Estimated by a model fitted to DFT

With estimated r2SCAN+rVV10, we obtain for P42/nmc HfO2(100) on Pm-3m BaSnO3(100) an interface separation energy of 1.87 J m⁻².

Calculations on α-V$_{3}$S(110) with a MoSi2-type TaNi$_{2}$(001) overlayer with estimated r2SCAN+rVV10 yield an interface separation energy of 4.42 J m⁻².

Calculations on antifluorite K$_{2}$S(110) with a cubic Li$_{2}$S(111) overlayer with estimated r2SCAN+rVV10 yield an interface separation energy of 0.4 J m⁻².

With estimated r2SCAN+rVV10, we obtain for rhombohedral Ga$_{2}$O$_{3}$(01-12) with a trigonal AlPO$_{4}$(10-10) overlayer an interface separation energy of 1.06 J m⁻².